Values estimated by a neural network for real and hypothetical materials (not first-principles results)

[ML-r2SCAN+rVV10] SrCl2 (P-3m1), (0001) surface: ionization potential = 8.44 eV
[ML-r²SCAN] Pb2Tl2S7(001) surface (C2/m, monoclinic): ionization potential = 5.16 eV